| Crystal | Space group | System | Functional | Remark | Result |
|---|---|---|---|---|---|
| Li2Ba6Cr2ON8 | P-1, triclinic | - | ML-r2SCAN | - | formation energy -1.13 eV per atom |
| S in Cu at 700 K | - | - | ML-r2SCAN | - | free energy of segregation to grain boundaries -0.96 eV |
| Cmcm ZrSi2(001) on I4/mcm SrS2(112) | - | - | ML-r2SCAN+rVV10 | this method failed a lab check | work of separation 1.27 J/m² |
| NbRh/AlGaN2 (0001) interface | - | - | ML-r2SCAN with HSE06 band edges | this method failed a lab check | electron barrier 1.55 eV |
| Br solute in hcp Co at 900 K | - | - | ML-r2SCAN | - | free energy of segregation to grain boundaries -1.08 eV |
| Y2Au/6H-SiC (0001) interface | - | - | ML-r2SCAN | - | interface energy 1.28 J/m² |
| C6H13NO2 | P1 | (2-11) surface, from the bulk band edges | ML-r2SCAN+rVV10 | - | ionization potential 5.99 eV |
| Li2SrTiS4 | Cm, monoclinic | - | ML-DD-r2SCANH with spin-orbit coupling | - | estimated band gap 2.99 eV |
| KBePO4 | Pna2_1, orthorhombic | N-for-O substitution | ML-r2SCAN with HSE06 band edges | further charges may be stable | transition level above valence band (0/-1) 3.19 eV |
| BaGa4O7 | Pnma, orthorhombic | Ga self-interstitial | ML-r2SCAN with HSE06 band edges | further charges may be stable | transition level above valence band (+1/0) 4.56 eV |
| GdFeO3-type TbGaO3 | - | - | ML-r2SCAN | - | electronic permittivity by r2SCAN 4.22 |
| amorphous Ga58Sr42 oxide | - | - | an ML model of a learned potential | - | density 4.27 g/cm³ |